Machine-learning estimates, not calculations

{"formula": "alpha-quartz SiO2", "case": "Sc_Si-F_i complex", "xc": "ML-HSE06", "binding energy with pair and constituents neutral [eV]": 1.67}
{"formula": "bixbyite In2O3", "case": "nearest-neighbour pair of Ge occupying one In site and the C-on-In substitution", "xc": "surrogate HSE06", "remark": "shallow levels aren't counted", "transition level below conduction band (+2/+1) [eV]": 0.02}
{"formula": "silicon", "case": "interstitial Co atom adjacent to an interstitial Ni atom", "xc": "ML-predicted HSE06", "binding energy (positive if they attract) (Fermi level at the valence band's top) [eV]": 0.11}
{"formula": "4H-SiC", "case": "Ag on Si's site next to Be on Si's site", "xc": "estimated HSE06", "remark": "shallow levels aren't counted", "-3/-4 thermodynamic level (from VBM) [eV]": 2.5}